Properties predicted by machine learning for materials that may not exist:

Calculations on a PbTiO3/Ba0.5Ca0.5Sn0.75Ti0.25O3 heterostructure (substrate: La0.5Bi0.5AlO3(001)) with an ML model of a dielectric-dependent hybrid+SOC (remark: this method failed a lab check) yield a hole barrier from the first layer into the second of 1.8 eV.
With an ML model of a dielectric-dependent hybrid+SOC, we obtain for a KxNa1−xTaO3 (x = 0.5)/KTaO3 heterostructure (substrate: NdGaO3(001)) (remark: this method failed a lab check) a hole barrier from the first layer into the second of 0.0 eV.
With an ML model of a dielectric-dependent hybrid+SOC, we obtain for a β-AlInxGa1−xO3 (x = 0.25)/β-Al0.75In0.5Ga0.75O3 heterostructure (substrate: β-Al1.25Ga0.75O3(−201)) (remark: this method failed a lab check) a hole barrier from the first layer into the second of -0.4 eV.
With an ML model of a dielectric-dependent hybrid+SOC, we obtain for a SrxPb1−xSnO3 (x = 0.5)/BaxSr1−xZrO3 (x = 0.5) heterostructure (substrate: SrTiO3(001)) (remark: this method failed a lab check) a hole barrier from the first layer into the second of 1.0 eV.
With an ML model of a dielectric-dependent hybrid+SOC, we obtain for a SrZrxHf1−xO3 (x = 0.25)/Sr0.5Pb0.5Hf0.25Ti0.75O3 heterostructure (substrate: NaTaO3(001)) (remark: this method failed a lab check) a hole barrier from the first layer into the second of -1.5 eV.
With an ML model of a dielectric-dependent hybrid+SOC, we obtain for a β-(AlxIn1−x)2O3 (x = 0.75)/β-Al0.25In0.25Ga1.5O3 heterostructure (substrate: β-Al1.5Ga0.5O3(−201)) (remark: this method failed a lab check) a hole barrier from the first layer into the second of -0.1 eV.
Calculations on a KxAg1−xNbO3 (x = 0.5)/Sr0.5Ca0.5Zr0.75Ti0.25O3 heterostructure (substrate: NdScO3(001)) with an ML model of a dielectric-dependent hybrid+SOC (remark: this method failed a lab check) yield a hole barrier from the first layer into the second of 0.7 eV.
With an ML model of a dielectric-dependent hybrid+SOC, we obtain for an AgNbO3/Sr0.5Pb0.5Zr0.75Sn0.25O3 heterostructure (substrate: BaZrO3(001)) (remark: this method failed a lab check) a hole barrier from the first layer into the second of 0.2 eV.